Output of a DFT surrogate for known or invented materials (not calculations):

Sc3ZnIn3Sn9C4 in P1 by ML-DFT (r2SCAN) => shear modulus 28.1 GPa
Im-3m Ta(110) on Pnma YF3(010) by ML-r2SCAN+rVV10 (remark: this method failed a lab check) => work of separation 0.75 J/m²